A machine-learned model estimated all of the following values to approximate the stated functional; they are not calculations or measurements. Some random noise has been added.

The entry for one Mn atom in place of a host Ca atom next to Cr at an interstitial site in CaF2 (Fm-3m) records the surrogate HSE06 pair binding strength (energy by which the neutral pair lies below its separate neutral constituents) as 4.4 eV.
As for an interstitial Cr atom immediately neighbouring an extra Ti atom between lattice sites in ZrSiO4 (I41/amd), the pair binding energy (neutral charge states, negative if unbound) with surrogate HSE06 comes out at about 0.6 eV.
The surrogate r2SCAN+rVV10 functional places the relaxed separation energy per unit area for TiO2(110) (rutile structure) covered first with 1.3e15 S atoms per square centimetre and then with Sb(0001) (remark: this method failed a lab check: a work of adhesion's change between two substrates) at about 0.5 J/m².
In the case of Pt(111) deposited over 4.4 atoms/nm² of H on ReO3(110) (rhenium trioxide structure) (remark: not checked against measurements), the relaxed work of separation from surrogate r2SCAN is 0.3 J/m².
The predicted relaxed work of adhesion for a film of Os(0001) on anti-CdI2-type Ta2C(01-12) with 1.3e15 Cl atoms per square centimetre at the interface (remark: this method has passed no lab check, and failed one on pairs that react), using surrogate r2SCAN+rVV10, is 1.5 J/m².
Within surrogate HSE06, the neutral binding energy (referenced to the two isolated neutral defects, positive if pairing is favoured) for a single F interstitial in the first coordination shell of substitutional Te on the O site in SnO2 comes to 2.1 eV.
In surrogate HSE06, the defect-defect binding energy associated with Ba at a site normally held by Ge as a nearest neighbour of Ga on the Ge sublattice in germanium (remark: all defects neutral) is 0.6 eV.
For a pair of adjacent defects in GaAs (F-43m) comprising W occupying one Ga site and P at a site normally held by As, the pairing energy (isolated neutral defects minus neutral pair, positive if bound) expected from surrogate HSE06 is about 0.3 eV.
For Bi on the Ti sublattice and a single Na atom replacing Ti on neighbouring sites in anatase TiO2, we find the surrogate HSE06 pair binding energy (energy of the isolated neutral defects minus that of the neutral pair) to be 3.0 eV.
With the surrogate HSE06 functional, the interstitial trapping energy (energy before capture minus energy after, neutral charge states throughout) for the defect in Ge made by adding interstitial Pt to a vacancy with four Te on neighbouring lattice sites works out to about 0.9 eV.
The surrogate r2SCAN result for the interfacial work of separation (both surfaces relaxed, impurity retained by the one that binds it more strongly) of an overlayer of Pd(001) on Y2O3(110) (bixbyite structure) with 10.1 atoms/nm² of Mg at the buried interface (remark: not checked against measurements) is 1.6 J/m².
Turning to Al at an interstitial site adjacent to the Li-on-Si substitution in SiGe (F-43m), the surrogate HSE06 pair dissociation energy (energy needed to split the neutral pair into isolated neutral defects) amounts to 2.93 eV.
